Machine-learning estimates, not calculations

compound	system	theory	migration barrier [eV]
zinc-blende AsGa	tungsten hopping between interstitial positions, charge state 0	estimated r²SCAN	1.2